Estimated by a model fitted to DFT

Task: estimate the ML-estimated r2SCAN+rVV10 result for orthorhombic Sr2Sn(101)/scheelite-type SrZnF4(101).
Answer: work per unit area to separate the interface into two free surfaces 2.11 J/m²

Q: What does ML-estimated r2SCAN+rVV10 give for tetragonal niobium arsenide (001)/fcc silver(100)?
A: The work per unit area to separate the interface into two free surfaces is 2.72 J/m².

Task: estimate the ML-estimated r2SCAN+rVV10 result for Fm-3m Rb2PbCl6(111) on P63/mmc CaIn2P2(0001).
Answer: work per unit area to separate the interface into two free surfaces 1.88 J/m²

Q: What does ML-estimated r2SCAN+rVV10 give for L12 HfIr3(100)/rhombohedral Ba3Nb2O8(01-12) (remark: this method failed a lab check: work of separation)?
A: The work per unit area to separate the interface into two free surfaces is 1.43 J/m².

Q: What does ML-estimated r2SCAN+rVV10 give for cubic Co2MnSi(111)/β-YSF(0001) (remark: this method failed a lab check: work of separation)?
A: The work per unit area to separate the interface into two free surfaces is 1.28 J/m².

Q: What does ML-estimated r2SCAN+rVV10 give for nickel monosilicide (210) covered by scandium(0001) (remark: this method has passed no lab check, and failed one on pairs that react)?
A: The reversible work per unit area to separate the interface into two free surfaces is 3.79 J/m².

Q: What does ML-estimated r2SCAN+rVV10 give for tetragonal barium titanate (100)/tetragonal Cu2HgGeS4(001)?
A: The work per unit area to separate the interface into two free surfaces is 0.87 J/m².

Q: What does ML-estimated r2SCAN+rVV10 give for orthorhombic Cu3Sn(100)/cubic potassium hexafluorosilicate (111) (remark: this method failed a lab check: work of separation)?
A: The work per unit area to separate the interface into two free surfaces is 0.24 J/m².

Q: What does ML-estimated r2SCAN+rVV10 give for tetragonal magnesium silicon arsenide (101)/cubic cesium chloride (110)?
A: The work per unit area to separate the interface into two free surfaces is 0.52 J/m².

Q: What does ML-estimated r2SCAN+rVV10 give for I41md NbAs(101) on R-3m Bi(0001)?
A: The work per unit area to separate the interface into two free surfaces is 0.81 J/m².

Q: What does ML-estimated r2SCAN+rVV10 give for cubic rhodium silicide (110)/cubic gallium phosphide (110) (remark: this method failed a lab check: work of separation)?
A: The work per unit area to separate the interface into two free surfaces is 1.39 J/m².

Q: What does ML-estimated r2SCAN+rVV10 give for tetragonal NbPd3(001)/cubic rubidium sulfide (111) (remark: this method failed a lab check: work of separation)?
A: The work per unit area to separate the interface into two free surfaces is 0.61 J/m².

Task: estimate the ML-estimated r2SCAN+rVV10 result for trigonal silver subfluoride (01-11)/monoclinic PrCuS2(001) (remark: this method failed a lab check: work of separation).
Answer: work per unit area to separate the interface into two free surfaces 1.18 J/m²

Q: What does ML-estimated r2SCAN+rVV10 give for bcc tantalum(110)/hexagonal NbAu2(10-11)?
A: The work per unit area to separate the interface into two free surfaces is 4.73 J/m².

Q: What does ML-estimated r2SCAN+rVV10 give for tantalum monoboride (111) covered by rhenium(0001) (remark: this method has passed no lab check, and failed one on pairs that react)?
A: The reversible work per unit area to separate the interface into two free surfaces is 5.12 J/m².

Q: What does ML-estimated r2SCAN+rVV10 give for Fm-3m LaS(100) on Im-3m Cr(110)?
A: The work per unit area to separate the interface into two free surfaces is 1.77 J/m².

Q: What does ML-estimated r2SCAN+rVV10 give for trigonal hafnium disulfide (0001)/ilmenite-type calcium stannate (0001)?
A: The work per unit area to separate the interface into two free surfaces is 0.4 J/m².

Task: estimate the ML-estimated r2SCAN+rVV10 result for cubic BaMoO3(111)/rhombohedral boron(10-11) (remark: this method failed a lab check: work of separation).
Answer: work per unit area to separate the interface into two free surfaces 3.27 J/m²

Task: estimate the ML-estimated r2SCAN+rVV10 result for I4/m Nb4N5(001) on I4/mcm W5Si3(100).
Answer: work per unit area to separate the interface into two free surfaces 2.48 J/m²

Q: What does ML-estimated r2SCAN+rVV10 give for P-3m1 SrMg2Bi2(0001) on I4/mmm Ba2ZnN2(101)?
A: The work per unit area to separate the interface into two free surfaces is 1.04 J/m².

Q: What does ML-estimated r2SCAN+rVV10 give for osmium diboride (110) covered by barium(110) (remark: this method has passed no lab check, and failed one on pairs that react)?
A: The reversible work per unit area to separate the interface into two free surfaces is 2.03 J/m².

Q: What does ML-estimated r2SCAN+rVV10 give for cubic Sc3InN(110)/half-Heusler DyNiSb(110) (remark: this method failed a lab check: work of separation)?
A: The work per unit area to separate the interface into two free surfaces is 2.35 J/m².

Task: estimate the ML-estimated r2SCAN+rVV10 result for Pnma CaZrO3(010) on Cmcm BaZnOS(010).
Answer: work per unit area to separate the interface into two free surfaces 0.66 J/m²

Q: What does ML-estimated r2SCAN+rVV10 give for orthorhombic LaRh(001)/zircon-type calcium chromate (101) (remark: this method failed a lab check: work of separation)?
A: The work per unit area to separate the interface into two free surfaces is 2 J/m².

Task: estimate the ML-estimated r2SCAN+rVV10 result for lanthanum indate (010) covered by lanthanum(111) (remark: this method failed a lab check: a work of adhesion's change between two substrates).
Answer: reversible work per unit area to separate the interface into two free surfaces 3.94 J/m²

Task: estimate the ML-estimated r2SCAN+rVV10 result for Ni(111) on TiSi-ended Ti5Si3(10−11) (Mn5Si3 structure) (remark: this method has passed no lab check, and failed one on pairs that react).
Answer: reversible work per unit area to separate the interface into two free surfaces 4.01 J/m²

Task: estimate the ML-estimated r2SCAN+rVV10 result for rhombohedral trinickel diselenide (10-11)/hexagonal AuSn(10-10).
Answer: work per unit area to separate the interface into two free surfaces 1.02 J/m²

Task: estimate the ML-estimated r2SCAN+rVV10 result for bcc radium(100)/tetragonal pentaniobium trisilicide (100).
Answer: work per unit area to separate the interface into two free surfaces 1.61 J/m²

Q: What does ML-estimated r2SCAN+rVV10 give for 413 MAX phase AlTi4N3(0001)/hexagonal palladium monotelluride (0001)?
A: The work per unit area to separate the interface into two free surfaces is 3.62 J/m².

Q: What does ML-estimated r2SCAN+rVV10 give for P-43m Cu3VSe4(110) on Amm2 BaTiO3(010)?
A: The work per unit area to separate the interface into two free surfaces is 0.82 J/m².

Task: estimate the ML-estimated r2SCAN+rVV10 result for tetragonal tantalum arsenide (101)/emplectite BiCuS2(001) (remark: this method failed a lab check: work of separation).
Answer: work per unit area to separate the interface into two free surfaces 1.41 J/m²

Task: estimate the ML-estimated r2SCAN+rVV10 result for yttrium orthovanadate (110) covered by nickel monoaluminide (110) (remark: this method failed a lab check: a work of adhesion's change between two substrates).
Answer: reversible work per unit area to separate the interface into two free surfaces 0.8 J/m²